Estimates for ideal, clean interfaces

surrogate r2SCAN+rVV10 predicts that Li₂PdO₂(001) covered by HoS(100) (remark: this method failed a lab check: work of separation) has a work of interfacial separation of 1.5 J m⁻². surrogate r2SCAN+rVV10 predicts that Pd₄Se(001) covered by LaCuO₃(01-12) has a work of interfacial separation of 2.45 J m⁻². surrogate r2SCAN+rVV10 predicts that ScNi₂(111) covered by Rh(111) has a work of interfacial separation of 4.77 J m⁻². surrogate r2SCAN+rVV10 gives a film of Sb(0001) on KTaO₃(110) (remark: this method failed a lab check: a work of adhesion's change between two substrates) a work of separation (WoS) of 0.29 J m⁻². surrogate r2SCAN+rVV10 predicts that Ca₂Ge(001) covered by MgV₂O₆(001) has a work of interfacial separation of 1.61 J m⁻². surrogate r2SCAN+rVV10 predicts that Pm-3m ZrRu(110) on P63/mmc Na3As(10-10) (remark: this method failed a lab check: work of separation) has a work of interfacial separation of 1.23 J m⁻². surrogate r2SCAN+rVV10 gives Pt₂Si(112) covered by TaIrTe₄(001) a work of interfacial separation of 0.92 J m⁻². surrogate r2SCAN+rVV10 gives Li(110) on Ta2O5(111) (B-type pentoxide structure) (remark: this method failed a lab check: a work of adhesion's change between two substrates) a work of separation (WoS) of 1.87 J m⁻². surrogate r2SCAN+rVV10 gives Y₂Ge₂O₇(001) covered by HgCdTe₂(001) [zincblende (100)] a work of interfacial separation of 0.6 J m⁻². surrogate r2SCAN+rVV10 predicts that Nb₂B₃(010) covered by Sb₂Te(0001) has a work of interfacial separation of 2.03 J m⁻². surrogate r2SCAN+rVV10 gives TaB₂(0001) covered by BaPd(010) a work of interfacial separation of 1.87 J m⁻². surrogate r2SCAN+rVV10 predicts that a film of Ni(001) on GaPO₄(01−12) (remark: this method failed a lab check: a work of adhesion's change between two substrates) has a work of separation (WoS) of 1.7 J m⁻². surrogate r2SCAN+rVV10 predicts that ErMg(111) covered by Cu₃Au(111) has a work of interfacial separation of 2.94 J m⁻². surrogate r2SCAN+rVV10 predicts that Li(110) covered by Cs(111) has a work of interfacial separation of 0.31 J m⁻². surrogate r2SCAN+rVV10 predicts that Fm-3m PrH2(110) on P4/nmm LaSF(001) (remark: this method failed a lab check: work of separation) has a work of interfacial separation of 0.93 J m⁻². surrogate r2SCAN+rVV10 predicts that Fm-3m Co2MnAl(100) on Pm-3m ErMg(110) has a work of interfacial separation of 3.35 J m⁻². surrogate r2SCAN+rVV10 gives Bi₂Ru₂O₇(100) covered by TaC(100) a work of interfacial separation of 1.94 J m⁻². surrogate r2SCAN+rVV10 gives Bi₂O₂Te(101) covered by Ag₂BaSnSe₄(001) a work of interfacial separation of 0.39 J m⁻². surrogate r2SCAN+rVV10 predicts that AlAsO₄(0001) covered by Pt₂B(0001) (remark: this method failed a lab check: work of separation) has a work of interfacial separation of 1.01 J m⁻². surrogate r2SCAN+rVV10 predicts that ZrSe₂(0001) covered by Cr₂AlC(0001) (remark: this method failed a lab check: work of separation) has a work of interfacial separation of 1.93 J m⁻². surrogate r2SCAN+rVV10 gives Zr₂N₂S(0001) covered by ZrS₂(0001) a work of interfacial separation of 0.67 J m⁻². surrogate r2SCAN+rVV10 predicts that ThGe(100) covered by ScPt₃(100) has a work of interfacial separation of 3.67 J m⁻². surrogate r2SCAN+rVV10 predicts that hexagonal MoS₂(0001) covered by MoP(10-11) (remark: this method failed a lab check: work of separation) has a work of interfacial separation of 0.98 J m⁻². surrogate r2SCAN+rVV10 predicts that wurtzite CuI(10-10) covered by Zr₅Al₃C(0001) (remark: this method failed a lab check: work of separation) has a work of interfacial separation of 1.76 J m⁻². surrogate r2SCAN+rVV10 gives As₂Se₃(010) covered by FeNi(101) (remark: this method failed a lab check: work of separation) a work of interfacial separation of 1.78 J m⁻². surrogate r2SCAN+rVV10 gives ZnGa₂O₄(110) covered by TiAl(110) (remark: this method failed a lab check: work of separation) a work of interfacial separation of 1.93 J m⁻². surrogate r2SCAN+rVV10 predicts that BiOF(001) covered by Ti₈C₅(01-12) (remark: this method failed a lab check: work of separation) has a work of interfacial separation of 2.08 J m⁻². surrogate r2SCAN+rVV10 gives Co₂B(211) covered by CoSi₂(110) a work of interfacial separation of 4.35 J m⁻². surrogate r2SCAN+rVV10 gives Bi₂Al₄O₉(010) covered by TiAl₃(001) (remark: this method failed a lab check: work of separation) a work of interfacial separation of 1.63 J m⁻². surrogate r2SCAN+rVV10 predicts that LiOH(001) covered by TiSe(10-10) (remark: this method failed a lab check: work of separation) has a work of interfacial separation of 0.2 J m⁻². surrogate r2SCAN+rVV10 predicts that ZrPtGe(001) covered by Pd₃Te₂(110) has a work of interfacial separation of 2.89 J m⁻². surrogate r2SCAN+rVV10 predicts that a film of CuZn(110) on WO₃(001) (remark: this method failed a lab check: a work of adhesion's change between two substrates) has a work of separation (WoS) of 0.76 J m⁻².